However they are worded, all statements below give machine-learned estimates of the named method's results, not calculations or measurements. Some random noise has been added.

Our ML-predicted r2SCAN+rVV10 estimate of the relaxed film-substrate work of separation for Cr(110) on N-ended TaN(11-21) (ε-TaN structure) with Mn at an areal density of 10.0 nm^-2 between them (remark: this method has passed no lab check, and failed one on pairs that react) is 4.2 J/m².
Using ML-predicted r2SCAN+rVV10, we find that the film-substrate work of separation (including relaxation, with the impurity remaining on the surface where it is more stable) for Nb(110)/YB-ended aluminium diboride-type YB2(11-21) with 10.4 atoms of F per square nanometre between film and substrate (remark: this method has passed no lab check, and failed one on pairs that react) is 1.5 J/m².
Note on the NiAl(110)/B-ended YB2(0001) (aluminium diboride structure) interface with 1.4e15 atoms/cm² of Cl (remark: not checked against measurements): relaxed work of separation (cost per unit area of detaching the film, with the impurity on the more favourable face) with ML-predicted r2SCAN is 1.13 J/m2.
ML-predicted r2SCAN+rVV10 | an interface holding S at a dose of 4.2e14 cm^-2 between Ag(111) and Mo-ended A15-type Mo3Si(001) (remark: this method has passed no lab check, and failed one on pairs that react) | work of adhesion (energy per area to part the interface into relaxed surfaces, leaving the impurity where the energy is lower) | 1.11 J/m2
The ML-predicted r2SCAN+rVV10 value of the film-substrate work of separation (including relaxation, with the impurity remaining on the surface where it is more stable) for an interface holding F at 6.7 atoms per nm² between Co(0001) and X1 oxyorthosilicate-type La2SiO5(100) (remark: this method failed a lab check: a work of adhesion's change between two substrates) is about 0.9 J/m².
Property: separation energy per unit area (after relaxation, impurity kept on the side that minimizes the energy); system: NiGe(111) (MnP structure) covered first with S impurities at 1.2e15 cm⁻² and then with Cd(0001) (remark: not checked against measurements); ML-predicted r2SCAN value: about 0.9 J/m².
For the Re(0001)/MoSi2(001) (molybdenum disilicide structure) interface with 4.2 N atoms per square nanometre (remark: not checked against measurements), the relaxed work of separation (cost per unit area of detaching the film, with the impurity on the more favourable face) expected from ML-predicted r2SCAN is about 2.6 J/m2.
The ML-predicted r2SCAN functional places the relaxed interfacial work of separation for the TiN(001)/Ti-ended Ti3AlC2(0001) (312 MAX structure) interface with B impurities at 1.0e15 cm⁻² (remark: not checked against measurements) at 2.5 J/m².
Note that the ML-predicted r2SCAN film-substrate work of separation (including relaxation, with the impurity remaining on the surface where it is more stable) for the Pd(001)/Sr-ended SrSnO3(010) (orthorhombic perovskite structure) stack with Mg at an areal density of 12.3 nm^-2 between the layers (remark: not checked against measurements) is 1.1 J/m².
Method: ML-predicted r2SCAN; property: work of adhesion (energy per area to part the interface into relaxed surfaces, leaving the impurity where the energy is lower); structure: a layer of Au(111) on a substrate of FeSi-type CoSi(110) with N impurities at 2.5e14 cm⁻² sandwiched between them (remark: not checked against measurements); value: 1.6 J/m2.
Note that the ML-predicted r2SCAN+rVV10 work of separation (relaxed separated slabs minus the joined interface, per unit area, with the impurity on its preferred side) for Pb(001)/LiNbO3(11-20) (lithium niobate structure) with 9.8e14 H atoms per square centimetre between film and substrate (remark: this method failed a lab check: a work of adhesion's change between two substrates) is about 0.24 J/m².
System: Rh(111) on IrO2(110) (rutile structure) with H at 6.7 atoms per nm² where the two meet (remark: this method has passed no lab check, and failed one on pairs that react); functional: ML-predicted r2SCAN+rVV10; impurity-modified work of separation: 1.6 J/m².
If ML-predicted r2SCAN is used for an overlayer of Sn(100) on HfO2(001) (baddeleyite structure) with 11.4 F atoms per square nanometre at the buried interface (remark: not checked against measurements), the resulting relaxed work of separation is 1.5 J/m2.
The value we adopt for the ML-predicted r2SCAN film-substrate work of separation (including relaxation, with the impurity remaining on the surface where it is more stable) of an interface holding 12.6 atoms of N per square nanometre between Rh(111) and TiSi(110) (FeB structure) (remark: not checked against measurements) is about 2.59 J/m2.
Turning to the Cr(110)/C-ended WC(0001) (tungsten carbide structure) boundary decorated with N at 0.58 monolayer coverage (remark: this method has passed no lab check, and failed one on pairs that react), the ML-predicted r2SCAN+rVV10 interfacial work of separation (both surfaces relaxed, impurity retained by the one that binds it more strongly) amounts to about 3.9 J/m².
The table lists the ML-predicted r2SCAN work of separation (relaxed, with the impurity staying on whichever surface gives the lower energy) for the CuZn(110)/CoSi2(111) (fluorite structure) interface after the addition of a sheet density of 1.1e15 N atoms per cm² (remark: not checked against measurements) as 1.8 J/m².
This section concerns V(110) on rutile-type TiO2(100) with an amount of Al equivalent to 0.77 ML trapped beneath the film (remark: this method failed a lab check: a work of adhesion's change between two substrates), whose film-substrate work of separation (including relaxation, with the impurity remaining on the surface where it is more stable) in ML-predicted r2SCAN+rVV10 is 1.58 J/m².
ML-predicted r2SCAN+rVV10 | Rh(001) on spinel-type MgGa2O4(001) with 5.8e14 atoms/cm² of B where the two meet (remark: this method failed a lab check: a work of adhesion's change between two substrates) | work of adhesion (energy per area to part the interface into relaxed surfaces, leaving the impurity where the energy is lower) | 1.39 J/m2
